Machine-learning estimates, not calculations

Cd on In's site next to a vacancy of In in bixbyite In2O3 (Ia-3) was studied in estimated HSE06, where its equilibrium binding energy at the conduction band's bottom equals -1.05 eV.